Estimates, from a fitted model

For each compound: ML-estimated band gap [electronvolts]; ML-estimated thermal conductivity [W/(m K)]; ML-estimated bulk modulus B [GPa]; ML-estimated melting point [K]; ML-estimated enthalpy of formation [eV/atom]
Al₂CaCl₈ | 7.08, 0.98, 13.2, 513, -2.1
WHfCa₂O₆ | 1.27, 3.33, 167, 2311, -3.1
Co₂Cl₀.₇₅B₀.₂₅ | 1.62, 4.11, 109, 1168, -0.40
Nb₂SrK₂O₇ | 3.40, 1.91, 94, 1665, -2.9
Ba₃Na₂Si₃O₁₀ | 6.08, 1.51, 70, 1575, -3.1
Sn₂CdS₃ | 1.36, 0.69, 41.5, 956, -0.55
BN₀.₉₆P₀.₀₄ | 5.28, 113, 230, 1858, -1.3
Cs₂HgS₂H₄O₂ | 2.95, 0.64, 15.6, 618, -0.9